A fitted model's guesses for materials that may not exist (not simulated directly)

Calculations on Na2SrAl4Hf4O16 [No. 45] with ML-DFT (r2SCAN) yield a me* of 0.84 mₑ.
With ML-r2SCAN+rVV10, we obtain for α-W(111) on an orthorhombic AlGaN2(100) [wurtzite (11-20)] substrate (remark: this method failed a lab check) an ideal work of separation (W_sep) of 2.99 J/m2.